ML estimates for real and hypothetical materials (not first-principles results)

We ran ML-r²SCAN on one zirconium and one iron atom with their lattice sites swapped in Zr₃Fe (Cmcm) (charge: 0) and found that its formation energy of a close antisite pair is 1.50 eV.

When a crystalline Mo₃Ta gate on a-HfO₂, with 4.5 O/nm² at the interface is calculated with ML-r²SCAN (remark: a learned potential made the glass; this method failed a lab check), the WF_eff is 4.13 eV.

We ran ML-r²SCAN on La₄Si₃O₁₂ (R3̄) and found that its κ_L (avg., isotopically pure, 300 K, r2SCAN-BTE) is 2.03 W m-1 K-1.

We ran ML-r2SCAN+rVV10 on P63mc CdS(10-10) on P63/mmc MoSe2(0001) (remark: this method failed a lab check) and found that its ideal work of separation is 0.30 J/m².

When Mg₂SnGeP₄ (Immm) is calculated with ML-r²SCAN, the G is 35.3 GPa.

We ran ML-r²SCAN on TaGe32Si31 (P-43m) and found that its predicted band gap is 0.00 eV.

We ran ML-r2SCAN with HSE06 band edges on O-site Cl in AcAlO₃ (Pm3̄m) (remark: further charges may be stable) and found that its transition level ε(+1/0) measured from the VBM is 5.44 eV.

When rhombohedral CaSnO₃(0001) covered by orthorhombic Sr₂SnS₄(010) is calculated with ML-r2SCAN+rVV10 with HSE06 band edges, the valence band step from CaSnO₃ to Sr₂SnS₄ is 1.50 eV.